Estimates for ideal, clean interfaces

We ran ML-r2SCAN+rVV10 on YB4(001) (P4/mbm) on a BaSiF6(10-10) (R-3m) substrate (remark: this method failed a lab check: work of separation) and found that its work of separation is 0.97 J/m2.
We ran ML-r2SCAN+rVV10 on TiB2(10-12) (P6/mmm) on a FePt(100) (P4/mmm) substrate and found that its work of separation is 4.2 J/m2.
We ran ML-r2SCAN+rVV10 on RbLuS2(10-11) (R-3m) on a KSmS2(10-11) (R-3m) substrate and found that its work of separation is 1.08 J/m2.
We ran ML-r2SCAN+rVV10 on IrGe4(0001) (P3_121) on a CuAlTe2(103) (I-42d) substrate (remark: this method failed a lab check: work of separation) and found that its work of separation is 1.3 J/m2.
We ran ML-r2SCAN+rVV10 on I-42m V3S(110) on P213 CoSi(100) and found that its work of separation is 3.54 J/m2.
When Pnma Cs2S(001) on R-3m CdCN2(01-12) is calculated with ML-r2SCAN+rVV10, the work of separation is 0.47 J/m2.
When Pmmn TaNi3(100) on P-3m1 SrMg2As2(0001) is calculated with ML-r2SCAN+rVV10 (remark: this method failed a lab check: work of separation), the work of separation is 1.76 J/m2.
When Zr3Si(110) (P4_2/n) on an AlAs(110) (F-43m) substrate is calculated with ML-r2SCAN+rVV10 (remark: this method failed a lab check: work of separation), the work of separation is 2.63 J/m2.